compound; symmetry; theory; static dielectric constant κ
Li4Sn3Se8; R-3m; ML-r2SCAN+U and PBEsol+U; 19.6